Surrogate-model predictions for materials that may not exist.

When the R-3m NiCl2(0001)/P4_2/mnm TiO2(110) interface is calculated with ML-r2SCAN+rVV10, the smallest cross-interface atomic separation is 3.09 angstrom.
We ran ML-r2SCAN+rVV10 on C2/m Ga4GeO8(001) on Pm-3m CsHgF3(100) and found that its smallest cross-interface atomic separation is 1.88 angstrom.
When F-43m ZnS(110) on I-42d CuGaS2(101) is calculated with ML-r2SCAN+rVV10, the smallest cross-interface atomic separation is 2.24 angstrom.
When Pnnm PtGe2(110) on Imma BaAg2(011) is calculated with ML-r2SCAN+rVV10, the smallest cross-interface atomic separation is 2.61 angstrom.